Throughout this document, values are a machine-learned model's estimates of what the named functional would produce, not calculations or measurements. Some random noise has been added.

The interface segregation energy (referenced to the dopant inside the semiconductor, negative if the best interface site attracts it) obtained with surrogate r2SCAN for a single Ru interstitial in the interfacial region of IrGe/Ge(110) (remark: an idealized interface) is -2.7 eV.
Using surrogate r2SCAN, we find that the minimum segregation energy (interface minus semiconductor interior, at the most favourable site) for P occupying one Si site at the interface of SiGe(001) with an overlayer of Os (hcp) (remark: an idealized interface) is -0.79 eV.
For reference, the surrogate r2SCAN interface segregation energy (referenced to the dopant inside the semiconductor, negative if the best interface site attracts it) for the Na interstitial at the interface between ScPd2Ga and Si(001) (remark: an idealized interface) is -1.7 eV.
[surrogate r2SCAN] The minimum segregation energy (interface minus semiconductor interior, at the most favourable site) for a single Zn interstitial at the Si(111) face beneath a layer of Mg (hcp) (remark: an idealized interface) is about -1.75 eV.
If surrogate r2SCAN is used for Te occupying one Si site at the boundary between Si(110) and a film of Lu (remark: an idealized interface), the resulting segregation energy (dopant energy at the best interface site minus that inside the semiconductor) is -2.28 eV.
